Approximate values from a learned model for possibly hypothetical materials (not simulated directly)

crystal, symmetry, case, theory, remark, result
DySiO, "R-3m, #166", -, ML-DFT-HSE06, -, electronic contribution to the dielectric constant 8.2
Sn7PbO16, P-3, "Al on Sn's site, in the growth that favours it most", ML-r2SCAN with HSE06 band edges, further charges may be stable, formation energy with the Fermi level at midgap 2.08 eV